## Lu4Zr4Be2C5N5 (I4/m)
ML-PBEsol results
ρ(300 K): 24.6 μΩ·cm

## HfTi3ZnIn3Au16 (P222)
ML-r2SCAN results
ρ(300 K): 45.8 μΩ·cm

## InTi3C2 (P63/mmc)
ML-PBEsol results
ρ(300 K): 17.1 μΩ·cm

## Ti3InNi2B6C2 (Pmmm)
ML-r2SCAN results
ρ(300 K): 33.3 μΩ·cm

## lanthanum silver silicide (LaAg2Si2) (I4/mmm)
ML-r2SCAN results
ρ(300 K): 13.7 μΩ·cm

## Mn-Fe-Ag compound MnFeAg (Pnma)
ML-PBEsol results
ρ(300 K): 18.4 μΩ·cm

## Ti3MnC (Pm-3m)
ML-r2SCAN results
ρ(300 K): 54 μΩ·cm

## Th4CHS (Imma)
ML-r2SCAN results
ρ(300 K): 52 μΩ·cm